ML-HSE06 predicts that Mn14Cr3Te7N8 (P4/mmm) has a predicted band gap of 0.00 eV.